Estimates, from a fitted model

Columns: ML-estimated direct gap E_g^d [electron-volts]; ML-estimated formation enthalpy [eV/atom]; ML-estimated Young's modulus [GPa]; ML-estimated Debye temperature [K]
TlEuErSe₃ 1.34 -1.76 61 182
Zr₀.₉₈Co₀.₀₂S₂ 2.03 -1.75 62 275
RbBaS4As 3.04 -1.22 24.7 183
V₄AlSe₈ 0.38 -0.92 95 295
Cu₃AsO₄ 1.27 -0.92 66 321
Ag₄TiSe₄ 1.54 -0.47 36.4 166
PdRb₂B₂ 1.80 -0.05 35.1 193
DyTeI 2.17 -1.58 32.6 145
CdI₅Sb 2.20 -0.45 19.2 112
SrDyTlS3 2.96 -1.90 68 225
Ba3Ag2Sn2Se8 1.77 -1.18 48.1 188
Ga₂NiSe₄ (P-3m1) 1.14 -0.66 54 213
GeS₀.₃Se₀.₇ 1.31 -0.30 49.1 231
Pb₀.₅Sr₀.₅Ti₀.₉₉Mn₀.₀₁O₃ 3.51 -2.98 182 407
BiAgRb₂I₂Br₄ 2.45 -1.12 21.3 131
KHoSrSe₃ 3.40 -2.09 58 225
In4SiC4 1.61 0.40 139 340
Bi₂Cd₂O₇ 1.46 -1.08 144 332
LiSmSe₂ 3.15 -1.90 63 245
HoRbBaS₃ 3.65 -2.22 64 244
Sn₀.₉₉₅Ru₀.₀₀₅S₂ (P6₃/mmc) 2.62 -0.51 52 225
CaGeN₂ 4.43 -0.84 164 515
AgSe 0.92 -0.10 29.9 152
Pb₀.₅₂Sr₀.₄₈Ti₀.₉₉₅Mn₀.₀₀₅O₃ 3.55 -2.97 181 403
Cs₂AgAlF₂Cl₄ 5.46 -2.27 23.7 166
BaDyAg₀.₉₄Cu₀.₀₆Se₃ 2.26 -1.74 66 209
Ge₀.₀₀₂₉Si₀.₀₉₃₁C₀.₈₈₂Co₀.₀₂₂ 3.03 0.18 271 924
Ga₂Cd₄O₃F₈ 5.29 -2.35 89 315
Sr₃AsN 1.19 -1.07 94 307
Pb₂Ru₀.₉Rh₀.₁O₄ 1.12 -1.18 62 218
K₂Ga₀.₀₁Si₀.₉₉Se₃ 2.99 -1.16 20.3 170
AgScS₂ (P3m1) 2.68 -1.43 67 254